compound & functional & remark & work per unit area to separate the interface without relaxation [J/m²] \\
\hline
ZrO$_{2}$ covered by InAl & ML-r²SCAN & a learned potential made the glass & 1.37 \\
SiO$_{2}$ covered by NbCa & ML-r²SCAN & a learned potential made the glass & 2.74 \\
Al$_{2}$O$_{3}$ covered by crystalline HfAlC$_{2}$ & ML-r²SCAN & a learned potential made the glass & 2.94 \\
crystalline W3ZrN4 on amorphous HfO2 & ML-r²SCAN & a learned potential made the glass & 1.50 \\